Surrogate-model predictions

Formula, Theory, Remark, W_sep [J/m^2]
CuAl2(101)/YGe(111), estimated r²SCAN+rVV10, -, 1.97
VN(100)/ZrSi2(001), estimated r²SCAN+rVV10, -, 1.77
V3S(101)/ZnV2O6(001), estimated r²SCAN+rVV10, this method failed a lab check: work of separation, 2.4
Pnma Sr2Sn(001) on Pnma CaZrO3(010), estimated r²SCAN+rVV10, -, 1.13
ScPtSb(110)/Li3Sb(110), estimated r²SCAN+rVV10, -, 1.77
Sr(111) bonded to A-type sesquioxide-type La2O3(0001), estimated r²SCAN+rVV10, this method failed a lab check: a work of adhesion's change between two substrates, 0.71
Pd7Se2(10-1)/Ca3Ti2O7(100), estimated r²SCAN+rVV10, this method failed a lab check: work of separation, 1.18
ZrTe2(0001)/LuPd(110), estimated r²SCAN+rVV10, -, 1.59